Machine-learning estimates, not calculations

Task: estimate the estimated r²SCAN+rVV10 result for the cubic HfN (100)/hexagonal SrAs (10-10) interface (remark: this method failed a lab check: work of separation).
Answer: work of separation 1.42 J/m²

Q: What does estimated r²SCAN+rVV10 give for the MgCu2-type ScNi2 (111)/rhombohedral Ti5Al2C3 (0001) interface?
A: The work of separation is 4.76 J/m².

Q: What does estimated r²SCAN+rVV10 give for the fluorite-type PtIn2 (110)/orthorhombic Ba2ZnAs2 (010) interface (remark: this method failed a lab check: work of separation)?
A: The work of separation is 0.87 J/m².

Q: What does estimated r²SCAN+rVV10 give for Fm-3m KF(100) on Cmce Ba2PdF6(100)?
A: The work of separation is 0.35 J/m².

Q: What does estimated r²SCAN+rVV10 give for the cubic InAs (110)/body-centered cubic Ag3PO4 (110) interface?
A: The work of separation is 0.97 J/m².

Task: estimate the estimated r²SCAN+rVV10 result for the SrO (001) (rock salt structure)/Al (111) interface (remark: this method failed a lab check: a work of adhesion's change between two substrates).
Answer: work of separation 0.99 J/m²

Task: estimate the estimated r²SCAN+rVV10 result for the cubic ScAs (100)/monoclinic Cu6Sn5 (001) interface.
Answer: work of separation 1.16 J/m²

Q: What does estimated r²SCAN+rVV10 give for Fm-3m Cu(110) on P2/c InTaO4(010) (remark: this method failed a lab check: work of separation)?
A: The work of separation is 1.44 J/m².